At the ML-r2SCAN+U and HSE06 level, ZnSO(SeO3)2 (P2_1/c, no. 14) shows an ε_inf of 3.0.
At the ML-r²SCAN level, TlSrH5 (C2/c) shows a r2SCAN high-frequency relative permittivity of 4.9.
At the ML-r²SCAN level, PtZrS4 (P2_1, no. 4) shows an ε_inf of 10.
According to ML-r²SCAN, ScTlGa2O6 (P21/m) has a r2SCAN high-frequency relative permittivity of 4.8.
According to ML-r2SCAN and r2SCAN+rVV10, CaSnAsP (Cc, no. 9) has an ε_inf of 9.
According to ML-HSE06, on the structure from r2SCAN, Hg3Te2IrO9 (P1, no. 1) has a HSE06 electronic dielectric constant of 5.6.
According to ML-r²SCAN, LuScTa2O8 (P2, no. 3) has an ε_inf of 4.5.
According to ML-HSE06, BaAg3CS3O15 (P-1, no. 2) has an ε_inf of 3.5.